Si₂B₇P₇ [No. 160] | ML-DFT-r2SCAN (remark: without LO-TO splitting) | highest phonon wavenumber at q = 0 (without LO–TO splitting) 825 cm-1
W(111)–monolayer Bi₂Se₃ interface | ML-r2SCAN+rVV10 with HSE06 band edges (remark: this method failed a lab check) | electron Schottky barrier -0.51 eV